Machine-learning estimates for real and hypothetical materials (not simulated directly)

Within ML-r2SCAN+rVV10, K2SrThSe4 (P2/m) is found to have a heat of formation of -1.97 eV/atom.